# Surrogate-model predictions (not calculations)

Crystal; Space group; Functional; Result
SmOF; C2; ML-r²SCAN; α_V/3 at 300 K 10 ×10⁻⁶ K⁻¹
KNaNb2O6; R-3m; ML-r2SCAN, quasi-harmonic to first order; r²SCAN orientation-averaged coefficient of linear thermal expansion at 300 K 13 ×10⁻⁶ K⁻¹
Sr2YAlS5; Cmc21; ML-r2SCAN+rVV10, quasi-harmonic to first order; r²SCAN orientation-averaged coefficient of linear thermal expansion at 300 K 12 ×10⁻⁶ K⁻¹
magnesium vanadium rhodium boride Mg₂VRh₅B₂; P4/mbm, #127; ML-r2SCAN, quasi-harmonic to first order; r²SCAN orientation-averaged coefficient of linear thermal expansion at 300 K 9 ×10⁻⁶ K⁻¹
tantalum rhenium boride TaReB₄; Pmma, #51; ML-r²SCAN; α_V/3 at 300 K 5 ×10⁻⁶ K⁻¹
calcium zinc nickel arsenide Ca₁₄Zn₇Ni₄As₁₃; P6₃/mmc, #194; ML-r²SCAN; α_V/3 at 300 K 14 ×10⁻⁶ K⁻¹
RbAuBi₂ intermetallic; Cmcm, #63; ML-r2SCAN, quasi-harmonic to first order; r²SCAN orientation-averaged coefficient of linear thermal expansion at 300 K 24 ×10⁻⁶ K⁻¹
yttrium tin bismuth carbide YSnBiC; P-6m2, #187; ML-r2SCAN, quasi-harmonic to first order; r²SCAN orientation-averaged coefficient of linear thermal expansion at 300 K 12 ×10⁻⁶ K⁻¹